{"compound": "monoclinic Be₂Al₃BS₈", "space_group": "C2", "method": "ML-r2SCAN+rVV10", "enthalpy of formation [eV per atom]": -1.08}
{"compound": "Nb8GaGe7As8", "space_group": "Pmm2", "method": "ML-r2SCAN", "enthalpy of formation [eV per atom]": -0.50}
{"compound": "Nb5VMo4", "space_group": "P4/mmm", "method": "ML-r2SCAN", "enthalpy of formation [eV per atom]": -0.08}
{"compound": "monoclinic Mg₃Zn₉Se₈S₄", "space_group": "Cc", "method": "ML-HSE06+D3", "enthalpy of formation [eV per atom]": -1.01}